Machine-learning estimates, not calculations

β-Ga2O3, In_Ga-Te_O pair by surrogate HSE06 (remark: shallow levels aren't counted) => transition level below conduction band (+2/0) 2.56 eV
GaAs (F-43m), Br migration by the vacancy mechanism, zinc-blende, on As's site, paired with a vacancy of As, charge +1 by surrogate r2SCAN => energy barrier for diffusion (excluding formation) 2.59 eV